Machine-learning estimates, not calculations

## orthorhombic ZnGeN2 (010) with a cubic ZrB12 (100) overlayer
estimated r2SCAN+rVV10 results
remark: this method failed a lab check: work of separation
interfacial work of separation: 3.55 J m⁻²

## monoclinic MoO2 (010) with a TaN (11-20) [P-6m2] overlayer
estimated r2SCAN+rVV10 results
interfacial work of separation: 2.62 J m⁻²

## cubic CoAl (100) with a tetragonal V3B2 (201) overlayer
estimated r2SCAN+rVV10 results
interfacial work of separation: 5.76 J m⁻²

## γ-Ni (100) with a cubic PtAl (100) overlayer
estimated r2SCAN+rVV10 results
interfacial work of separation: 3.93 J m⁻²

## tetragonal WB (001) with an α-V3S (110) overlayer
estimated r2SCAN+rVV10 results
interfacial work of separation: 4.2 J m⁻²

## trigonal PtSe2 (0001) with a tetragonal Nb3B2 (100) overlayer
estimated r2SCAN+rVV10 results
interfacial work of separation: 1.96 J m⁻²

## B2 TbZn (100) with a tetragonal Ta5Ge3 (110) overlayer
estimated r2SCAN+rVV10 results
interfacial work of separation: 3.55 J m⁻²

## trigonal Si3N4 (10-10) with an orthorhombic SrHfO3 (001) overlayer
estimated r2SCAN+rVV10 results
interfacial work of separation: 3.67 J m⁻²

## bcc Cs (111) with a tetragonal FeNi (101) overlayer
estimated r2SCAN+rVV10 results
interfacial work of separation: 0.83 J m⁻²

## tetragonal Sn (110) with a cubic YZn (100) overlayer
estimated r2SCAN+rVV10 results
interfacial work of separation: 2.48 J m⁻²

## L12 VRh3 (100) with a monoclinic Pd7Se2 (10-1) overlayer
estimated r2SCAN+rVV10 results
interfacial work of separation: 4.36 J m⁻²

## rhombohedral Al2O3 (01-12) with a tetragonal TaRu (101) overlayer
estimated r2SCAN+rVV10 results
remark: this method failed a lab check: work of separation
interfacial work of separation: 2.4 J m⁻²